Q: What does ML-r2SCAN+rVV10 with HSE06 band edges give for interstitial S (S(i)) in SrSnS3 (space group Pnma, #62) (remark: further charges may be stable)?
A: The (+/0) CTL above the VBM is 0.7 eV.

Q: What does ML-r2SCAN+U give for the (110) surface of Sr3Nb4O8Te (space group C2/m)?
A: The ionization energy is 3.2 eV.